Estimates for ideal, clean interfaces

SrSn (010) [Cmcm] covered by Ta3B2 (110) [P4/mbm] by surrogate r²SCAN+rVV10 -> ideal work of separation 1.9 J m-2